NaCl(110)–Ni(001) interface by ML-r²SCAN+rVV10 (remark: this method failed a lab check) => work of separation 0.74 J/m²
polar orthorhombic hafnia-structured HfO2(100)–Pt3Sn(111) interface by ML-r²SCAN+rVV10 (remark: this method failed a lab check) => work of separation 1.02 J/m²
Ce(001) on SrHfO3(001) (orthorhombic perovskite structure) by ML-r²SCAN+rVV10 (remark: this method failed a lab check) => work of separation 1.67 J/m²
Zr-terminated SrZrO3(101)–Cr(110) interface by ML-r²SCAN+rVV10 (remark: this method failed a lab check) => work of separation 1.85 J/m²
Ca-terminated CaZrO3(010)–Cd(0001) interface by ML-r²SCAN+rVV10 (remark: this method failed a lab check) => work of separation 0.68 J/m²
KMgF3(110)–La(111) interface by ML-r²SCAN+rVV10 (remark: this method failed a lab check) => work of separation 0.81 J/m²
BeO(10−10)–Al(001) interface by ML-r²SCAN+rVV10 (remark: this method failed a lab check) => work of separation 0.40 J/m²
RuAl(110) on Sn-ended CaSnO3(010) (orthorhombic perovskite structure) by ML-r²SCAN+rVV10 (remark: this method failed a lab check) => work of separation 2.28 J/m²